Formula & Space group & System & Theory & Remark & Result \\
\hline
orthorhombic MgCdTe$_2$ & Pmc2$_1$, orthorhombic & migration of the magnesium interstitial, ion charge: 2, path: the easiest & ML-HSE06 on a learned potential's paths & - & migration barrier 0.6 eV \\
monoclinic SrAgPo$_2$P$_3$O$_{15}$ & P2$_1$, monoclinic & - & ML-r²SCAN & - & hole effective mass m$_p$* 6 m0 \\
orthorhombic Sc$_2$Ag$_3$Pd$_6$Pt$_3$ & Cmmm, orthorhombic & - & ML-r²SCAN & - & formation enthalpy -0.5 eV/atom \\
Al0.0625Ga0.9375P/Al0.625Ga0.375As0.375P0.625 on GaP(001) & - & - & ML-HSE06+SOC & this method failed a lab check & barrier height for electrons going from Al$_{0.0625}$Ga$_{0.9375}$P to Al$_{0.625}$Ga$_{0.375}$As$_{0.375}$P$_{0.625}$ -0.3 eV \\
Zn0.375Cd0.3125Mg0.3125Se/Zn0.625Mg0.375S0.25Te0.75 on Hg0.4375Mg0.5625Se(001) & - & - & ML-HSE06+SOC & this method failed a lab check & barrier height for electrons going from Zn$_{0.375}$Cd$_{0.3125}$Mg$_{0.3125}$Se to Zn$_{0.625}$Mg$_{0.375}$S$_{0.25}$Te$_{0.75}$ 0.6 eV \\
monolayer ZrS3 on Ti2CCl2 & - & - & ML-r2SCAN+rVV10 with HSE06 band edges & this method failed a lab check & φ$_{Bn}$ 0.2 eV \\
hexagonal SrLa$_2$Ga$_6$ & P6/mmm, hexagonal & - & ML-r²SCAN & - & electrical resistivity at 300 K 82 μΩ-cm \\
Ti$_5$Si$_4$(001)/silicon diselenide (010) & - & - & ML-r2SCAN+rVV10 with HSE06 band edges & this method failed a lab check & φ$_{Bn}$ 1.0 eV \\
amorphous Si$_{18.4}$Al$_{8.2}$B$_{6.7}$P$_{2.1}$O$_{64.5}$ & - & - & ML-r2SCAN+rVV10 & a learned potential made the glass & gravimetric density 2.2 g/cm3 \\
tetragonal AgB$_3$IrPdW & P4/mbm, tetragonal & - & ML-r²SCAN & - & plasma frequency 4.2 eV \\
tantalum nitride (11$\bar{2}$0) (P$\bar{6}$m2)/lanthanum oxyorthosilicate (010) & - & - & ML-r2SCAN+rVV10 with HSE06 band edges & this method failed a lab check & φ$_{Bn}$ 1.9 eV \\
monolayer α-In2Se3 (octahedral In down) on HfSiS & - & - & ML-r2SCAN+rVV10 with HSE06 band edges & this method failed a lab check & φ$_{Bn}$ -0.2 eV \\